Learned estimates of DFT results for real and hypothetical materials:

- CuGa$_{3}$Te$_{5}$ (P2$_{1}$3, No. 198): ML-r²SCAN+rVV10 isotope-pure κ$_{ph}$ at room temperature, averaged over directions (BTE, r2SCAN) 2.2 W m-1 K-1
- K2NaScO3 (Cmme), at 300 K: ML-r2SCAN lattice thermal conductivity κ$_{pure}$ of isotopically pure material 2.6 W m-1 K-1
- LiCrBr4 (P2/c): ML-r²SCAN+rVV10 isotope-pure κ$_{ph}$ at room temperature, averaged over directions (BTE, r2SCAN) 1.9 W m-1 K-1
- CaHfF$_{6}$ (R$\bar{3}$, No. 148), calculated at 300 K: ML-r2SCAN lattice thermal conductivity κ$_{pure}$ of isotopically pure material 1.3 W m-1 K-1
- Ca$_{2}$Zn$_{2}$NF$_{5}$ (P31m, No. 157): ML-r²SCAN+rVV10 isotope-pure κ$_{ph}$ at room temperature, averaged over directions (BTE, r2SCAN) 4 W m-1 K-1
- YScSeO$_{6}$ (P$\bar{3}$1c, No. 163), calculated at 300 K: ML-r²SCAN+U lattice thermal conductivity κ$_{pure}$ of isotopically pure material 8 W m-1 K-1
- Ba$_{2}$SiO$_{4}$ (Pnma, No. 62): ML-r2SCAN isotope-pure κ$_{ph}$ at room temperature, averaged over directions (BTE, r2SCAN) 1.2 W m-1 K-1
- Cs$_{5}$Nb$_{2}$S$_{4}$Br$_{9}$ (Immm, No. 71), calculated at 300 K: ML-r²SCAN+rVV10 lattice thermal conductivity κ$_{pure}$ of isotopically pure material 0.5 W m-1 K-1
- Y$_{3}$InN$_{4}$ (R$\bar{3}$m, No. 166), calculated at 300 K: ML-r2SCAN lattice thermal conductivity κ$_{pure}$ of isotopically pure material 8 W m-1 K-1
- MgAsTe$_{2}$Br (R$\bar{3}$m, No. 166): ML-r2SCAN isotope-pure κ$_{ph}$ at room temperature, averaged over directions (BTE, r2SCAN) 2.1 W m-1 K-1
- KAu$_{3}$GeS$_{4}$ (P1, No. 1), calculated at 300 K: ML-r²SCAN+rVV10 lattice thermal conductivity κ$_{pure}$ of isotopically pure material 0.7 W m-1 K-1
- Zn$_{2}$Ga$_{4}$Si$_{5}$O$_{18}$ (Cccm, No. 66): ML-r2SCAN isotope-pure κ$_{ph}$ at room temperature, averaged over directions (BTE, r2SCAN) 4 W m-1 K-1